According to ML-r2SCAN meta-GGA, PdGaAl2 in C2/m has a formation energy per atom of -0.44 eV per atom.
At the ML-r2SCAN meta-GGA level, trigonal Ba-Zn-Pt compound BaZn2Pt2 in P-3m1 shows a room-temperature resistivity of 22.8 μΩ-cm.